Output of a DFT surrogate for known or invented materials:

Li in Ru at 900 K; ML-r2SCAN; free energy change per solute atom on segregation from the bulk to grain boundaries -0.49 eV
H in hcp Co at 550 K; ML-r2SCAN; free energy change per solute atom on segregation from the bulk to grain boundaries -0.18 eV
Sn in Ta at 650 K; ML-r2SCAN; free energy change per solute atom on segregation from the bulk to grain boundaries -0.44 eV
Sn solute in Ag at 400 K; ML-r2SCAN; free energy change per solute atom on segregation from the bulk to grain boundaries -0.17 eV
Ca solute in Cu at 800 K; ML-r2SCAN; free energy change per solute atom on segregation from the bulk to grain boundaries -1.33 eV
H in Ni at 700 K; ML-r2SCAN; free energy change per solute atom on segregation from the bulk to grain boundaries -0.27 eV
C solute in W at 600 K; ML-r2SCAN; free energy change per solute atom on segregation from the bulk to grain boundaries -2.84 eV